Estimates, from a fitted model

The ML-estimated melting point of the potassium beryllium oxide K<sub>2</sub>BeO<sub>2</sub> is usually quoted as 1105 kelvins.
The ML-estimated band gap of Cu3NbS3.5Se0.5 is usually quoted as 2.59 electron volts.
The ML-estimated thermal conductivity of Nd<sub>2</sub>Y<sub>3</sub>Al<sub>3</sub>NiO<sub>13</sub> is usually quoted as 2.9 W/(m K).
The ML-estimated band gap of hexagonal Na<sub>2.82</sub>Li<sub>0.18</sub>Bi intermetallic (P6<sub>3</sub>/mmc) is usually quoted as 0.06 electron volts.
The ML-estimated static dielectric constant ε_s of the sodium tantalum chromium oxide Na<sub>4</sub>TaCrO<sub>6</sub> is usually quoted as 10.
The ML-estimated average volume per atom of Fe<sub>0.4</sub>Ru<sub>0.6</sub> intermetallic is usually quoted as 12.7 Å³.
The ML-estimated Debye temperature of Ba7Ir3 is usually quoted as 118 K.
The ML-estimated average volume per atom of SrZr(AsS4)2 is usually quoted as 24 Å³.
The ML-estimated resistivity ρ of MnTeGe is usually quoted as 342 μΩ cm.
The ML-estimated elastic constant C13 of Cs6CeSc3F18 is usually quoted as 10.4 GPa.
The ML-estimated bulk modulus of the gold indium sulfide AuInS<sub>4</sub> is usually quoted as 28.5 GPa.
The ML-estimated band gap of the barium cerium yttrium oxide BaCe<sub>0.9</sub>Y<sub>0.1</sub>O<sub>3</sub> is usually quoted as 3.97 electron volts.